Estimates for ideal, clean interfaces

face-centered cubic Pb(100)/cubic YB12(110) | estimated r²SCAN+rVV10 | work of interfacial separation 1.5 J/m^2
Im-3m Nb(110) on C2/c Y2GeO5(20-1) | estimated r²SCAN+rVV10 (remark: this method failed a lab check: work of separation) | work of interfacial separation 2.2 J/m^2
P63/m Nb3Se4(10-10) on Fm-3m Co2FeAl(110) | estimated r²SCAN+rVV10 | work of interfacial separation 1.9 J/m^2
orthorhombic NiSi(001)/cubic LaPb3(110) | estimated r²SCAN+rVV10 | work of interfacial separation 2.1 J/m^2
hexagonal SrPd5(0001)/β-Li3Sb(111) | estimated r²SCAN+rVV10 (remark: this method failed a lab check: work of separation) | work of interfacial separation 2.1 J/m^2
orthorhombic BiNbO4(010)/hexagonal perovskite Ba5Nb4O15(0001) | estimated r²SCAN+rVV10 | work of interfacial separation 0.8 J/m^2
tetragonal WSi2(001)/tetragonal TiAl(110) | estimated r²SCAN+rVV10 | work of interfacial separation 3.5 J/m^2
cubic SrPd2(100)/D03-ordered Fe3Al(100) | estimated r²SCAN+rVV10 | work of interfacial separation 3.1 J/m^2
t-HfO2(001)/t-ZrO2(001) | estimated r²SCAN+rVV10 | work of interfacial separation 2.6 J/m^2
hexagonal Hf(10-10)/α-CaF2(111) | estimated r²SCAN+rVV10 (remark: this method failed a lab check: work of separation) | work of interfacial separation 1 J/m^2
FeB-type TiB(101)/A15 Nb3Te(100) | estimated r²SCAN+rVV10 | work of interfacial separation 4 J/m^2
orthorhombic InGaN2(010) [wurtzite (10-10)]/tetragonal WO3(001) | estimated r²SCAN+rVV10 | work of interfacial separation 0.9 J/m^2
cubic TiIr3(110)/orthorhombic Nb2B3(010) | estimated r²SCAN+rVV10 | work of interfacial separation 5.1 J/m^2
Pnma ScAlO3(110) on P63mc AlN(10-10) | estimated r²SCAN+rVV10 | work of interfacial separation 2.5 J/m^2
CuZn(110)–C-terminated Ti3AlC(111) interface | estimated r²SCAN+rVV10 (remark: this method has passed no lab check, and failed one on pairs that react) | work of separation (WoS) 3.1 J/m^2
Fm-3m Cu(111) on R-3m CaGa2As2(10-14) | estimated r²SCAN+rVV10 (remark: this method failed a lab check: work of separation) | work of interfacial separation 1.6 J/m^2
P63/mmc Lu(0001) on Fm-3m SrF2(111) | estimated r²SCAN+rVV10 (remark: this method failed a lab check: work of separation) | work of interfacial separation 0.9 J/m^2
trigonal Ni2In3(0001)/anti-ThCr2Si2-type La2BiO2(101) | estimated r²SCAN+rVV10 | work of interfacial separation 1.4 J/m^2
cubic Nb3Al2C(110)/cubic La(111) | estimated r²SCAN+rVV10 | work of interfacial separation 3 J/m^2
rutile-type IrO2(110)/half-Heusler ZrCoBi(110) | estimated r²SCAN+rVV10 (remark: this method failed a lab check: work of separation) | work of interfacial separation 3.2 J/m^2
R-3m RbLuSe2(0001) on I222 Ag2BaSnS4(010) | estimated r²SCAN+rVV10 | work of interfacial separation 0.3 J/m^2
Fm-3m Co2MnGa(110) on P-3m1 CaI2(0001) | estimated r²SCAN+rVV10 (remark: this method failed a lab check: work of separation) | work of interfacial separation 0.3 J/m^2
cubic YZn(110)/A15 Nb3Te(110) | estimated r²SCAN+rVV10 | work of interfacial separation 3.3 J/m^2
hexagonal CrSi2(10-10)/half-Heusler ZrCoBi(110) | estimated r²SCAN+rVV10 | work of interfacial separation 3.4 J/m^2
Pm-3m PrCd(100) on P63/mmc Ti(10-10) | estimated r²SCAN+rVV10 | work of interfacial separation 2.7 J/m^2
Cmcm ZrSi(001) on P-3m1 Tm2O2S(0001) | estimated r²SCAN+rVV10 (remark: this method failed a lab check: work of separation) | work of interfacial separation 1.8 J/m^2
hexagonal Mg(10-11)/hexagonal CuAlO2(11-20) | estimated r²SCAN+rVV10 (remark: this method failed a lab check: work of separation) | work of interfacial separation 1.2 J/m^2
face-centered cubic Au(100)/cubic PrB6(111) | estimated r²SCAN+rVV10 | work of interfacial separation 1.8 J/m^2
cubic ScAl3(110)/tetragonal Nb5Si3(110) | estimated r²SCAN+rVV10 | work of interfacial separation 3.2 J/m^2
trigonal ZrTe2(0001)/trigonal Ta2C(10-10) | estimated r²SCAN+rVV10 | work of interfacial separation 1.9 J/m^2
cubic YP(100)/orthorhombic VB(010) | estimated r²SCAN+rVV10 | work of interfacial separation 2.4 J/m^2
tetragonal Hf2Si(101)/Cu3Au-type HfIr3(110) | estimated r²SCAN+rVV10 | work of interfacial separation 5.6 J/m^2